Predictions of a model fitted to DFT for possibly hypothetical materials.

ML-DFT (r2SCAN) run on Cu4 Ga12 Nb3 P21 Ti4 [I4/mmm, No. 139] finished: predicted band gap Eg = 0.00 eV
ML-r2SCAN with HSE06's shift run on amorphous As27Ge15P8Se50 (remark: a learned potential made the glass; this method failed a lab check) finished: predicted Tauc-plot optical bandgap = 1.40 eV
ML-DFT (r2SCAN) run on Ca4 Fe1 Mg5 [P4/mmm, No. 123] finished: formation energy from the elements = 0.03 eV atom⁻¹
ML-DFT (r2SCAN) run on Ga1 Sn1 V1 [F-43m, No. 216] finished: formation energy from the elements = 0.01 eV atom⁻¹